Task: estimate the ML-r2SCAN with HSE06's shift result for amorphous Si0.52Al0.32Ca0.16O0.89N0.52 (remark: a learned potential made the glass; this method failed a lab check).
Answer: predicted Tauc gap 5.24 eV

Q: What does ML-r2SCAN with HSE06's shift give for amorphous Si44W37Ni19 oxide (remark: a learned potential made the glass; this method failed a lab check)?
A: The predicted Tauc gap is 4.43 eV.

Task: estimate the ML-r2SCAN with HSE06's shift result for amorphous (Al2O3)0.192(ZnO)0.384(WO3)0.291(In2O3)0.132 (remark: a learned potential made the glass; this method failed a lab check).
Answer: predicted Tauc gap 4.02 eV

Task: estimate the ML-r2SCAN with HSE06's shift result for amorphous Si96B4 oxide (remark: a learned potential made the glass; this method failed a lab check).
Answer: predicted Tauc gap 8.13 eV

Q: What does ML-r2SCAN with HSE06's shift give for amorphous Ta81La13Si6 oxide (remark: a learned potential made the glass; this method failed a lab check)?
A: The predicted Tauc gap is 4.76 eV.

Q: What does ML-r2SCAN with HSE06's shift give for amorphous (Ta2O5)0.54(Ga2O3)0.46 (remark: a learned potential made the glass; this method failed a lab check)?
A: The predicted Tauc gap is 4.86 eV.

Q: What does ML-r2SCAN with HSE06's shift give for amorphous (Ga2O3)0.351(SnO2)0.5(SiO2)0.149 (remark: a learned potential made the glass; this method failed a lab check)?
A: The predicted Tauc gap is 2.91 eV.

Task: estimate the ML-r2SCAN with HSE06's shift result for amorphous Ti94La6 oxynitride with 72% N (remark: a learned potential made the glass; this method failed a lab check).
Answer: predicted Tauc gap 2.80 eV

Q: What does ML-r2SCAN with HSE06's shift give for amorphous Hf50Ag4Te46 (remark: a learned potential made the glass; this method failed a lab check)?
A: The predicted Tauc gap is 2.03 eV.

Task: estimate the ML-r2SCAN with HSE06's shift result for amorphous Si93Lu7 oxide (remark: a learned potential made the glass; this method failed a lab check).
Answer: predicted Tauc gap 7.13 eV

Task: estimate the ML-r2SCAN with HSE06's shift result for amorphous Si0.73Al0.27O0.66N0.8 (remark: a learned potential made the glass; this method failed a lab check).
Answer: predicted Tauc gap 5.10 eV

Task: estimate the ML-r2SCAN with HSE06's shift result for amorphous Hf54Si13Te25S8 (remark: a learned potential made the glass; this method failed a lab check).
Answer: predicted Tauc gap 2.36 eV

Q: What does ML-r2SCAN with HSE06's shift give for amorphous As7Te33Se60 (at.%) (remark: a learned potential made the glass; this method failed a lab check)?
A: The predicted Tauc gap is 0.87 eV.

Task: estimate the ML-r2SCAN with HSE06's shift result for amorphous Y2O3–La2O3 (51 mol% Y2O3, 49 mol% La2O3) (remark: a learned potential made the glass; this method failed a lab check).
Answer: predicted Tauc gap 5.05 eV

Q: What does ML-r2SCAN with HSE06's shift give for amorphous Si0.45Al0.37Ca0.18O0.52N0.74 (remark: a learned potential made the glass; this method failed a lab check)?
A: The predicted Tauc gap is 4.72 eV.

Task: estimate the ML-r2SCAN with HSE06's shift result for amorphous Ti0.58Hf0.42O1.43N0.38 (remark: a learned potential made the glass; this method failed a lab check).
Answer: predicted Tauc gap 3.39 eV